Estimates for ideal, clean interfaces

Calculations on Fm-3m NbN(100) on I4/mcm Ni2B(101) with ML-r²SCAN+rVV10 yield an interfacial work of separation of 3.23 J/m2.
With ML-r²SCAN+rVV10, we obtain for a SrHg(111) (Pm-3m)/YPt3(100) (Pm-3m) junction an interfacial work of separation of 2.85 J/m2.
Calculations on a red lead (110) (Pbam)/beryllium sulfide (111)B (F-43m) junction with ML-r²SCAN+rVV10 yield an interfacial work of separation of 1.34 J/m2.
With ML-r²SCAN+rVV10, we obtain for a niobium digermanide (10-11) (P6222)/HgCdTe2(100) (P-4m2) [zincblende (110)] junction (remark: this method failed a lab check: work of separation) an interfacial work of separation of 0.97 J/m2.
With ML-r²SCAN+rVV10, we obtain for a zirconium disilicide (010) (Cmcm)/cobalt monoboride (001) (Pnma) junction an interfacial work of separation of 4.17 J/m2.
Calculations on Ca(001) on TiAl-ended Ti3AlN(001) (antiperovskite structure) with ML-r²SCAN+rVV10 (remark: this method has passed no lab check, and failed one on pairs that react) yield an interfacial work of separation of 1.48 J/m2.
Calculations on P63/mmc Sm(0001) on Fm-3m Cs2SnCl6(111) with ML-r²SCAN+rVV10 (remark: this method failed a lab check: work of separation) yield an interfacial work of separation of 1.5 J/m2.
Calculations on a LiPb(11-20) (R-3m)/lanthanum yttrium oxide (100) (Pnma) junction with ML-r²SCAN+rVV10 (remark: this method failed a lab check: work of separation) yield an interfacial work of separation of 1.01 J/m2.
With ML-r²SCAN+rVV10, we obtain for an antimony selenide (100) (Pnma)/copper scandium oxide (11-20) (P63/mmc) junction an interfacial work of separation of 0.39 J/m2.
Calculations on a tantalum diantimonide (20-1) (C2/m)/nickel monoaluminide (111) (Pm-3m) junction with ML-r²SCAN+rVV10 yield an interfacial work of separation of 2.07 J/m2.
With ML-r²SCAN+rVV10, we obtain for a trimolybdenum silicide (110) (Pm-3n)/ruthenium aluminide (100) (Pm-3m) junction an interfacial work of separation of 5.85 J/m2.
Calculations on a ruthenium aluminide (110) (Pm-3m)/Ti5Te4(110) (I4/m) junction with ML-r²SCAN+rVV10 yield an interfacial work of separation of 1.98 J/m2.
Calculations on a PdCoO2(01-12) (R-3m)/ZrCoBi(110) (F-43m) junction with ML-r²SCAN+rVV10 (remark: this method failed a lab check: work of separation) yield an interfacial work of separation of 2.8 J/m2.
Calculations on Im-3m Li(110) on I4/mmm Y2BiO2(101) with ML-r²SCAN+rVV10 yield an interfacial work of separation of 1.49 J/m2.
Calculations on Ba(110) on Sr-ended SrZrO3(101) (orthorhombic perovskite structure) with ML-r²SCAN+rVV10 (remark: this method failed a lab check: a work of adhesion's change between two substrates) yield an interfacial work of separation of 0.8 J/m2.
With ML-r²SCAN+rVV10, we obtain for a cadmium(10-11) (P63/mmc)/tungsten(100) (Im-3m) junction an interfacial work of separation of 3.03 J/m2.
With ML-r²SCAN+rVV10, we obtain for a potassium magnesium fluoride (100) (Pm-3m)/zinc gallium telluride (100) (I-4) junction an interfacial work of separation of 0.18 J/m2.
Calculations on a V3B2(110) (P4/mbm)/hafnium dihydride (112) (I4/mmm) junction with ML-r²SCAN+rVV10 yield an interfacial work of separation of 3.46 J/m2.
Calculations on a niobium carbide (100) (Fm-3m)/gallium fluoride (01-12) (R-3c) junction with ML-r²SCAN+rVV10 (remark: this method failed a lab check: work of separation) yield an interfacial work of separation of 0.87 J/m2.
With ML-r²SCAN+rVV10, we obtain for a trinickel diselenide (01-12) (R32)/niobium phosphide (101) (I41md) junction an interfacial work of separation of 2.7 J/m2.
With ML-r²SCAN+rVV10, we obtain for an yttrium dodecaboride (110) (Fm-3m)/scandium dodecaboride (110) (Fm-3m) junction an interfacial work of separation of 6.33 J/m2.
With ML-r²SCAN+rVV10, we obtain for a nickel monoboride (110) (Cmcm)/sodium iodide (100) (Fm-3m) junction (remark: this method failed a lab check: work of separation) an interfacial work of separation of 0.63 J/m2.
Calculations on Pnma IrSi(011) on P2/c ZnWO4(110) with ML-r²SCAN+rVV10 (remark: this method failed a lab check: work of separation) yield an interfacial work of separation of 2.44 J/m2.
With ML-r²SCAN+rVV10, we obtain for a niobium diboride (10-11) (P6/mmm)/rhodium monotelluride (10-11) (P63/mmc) junction an interfacial work of separation of 2.41 J/m2.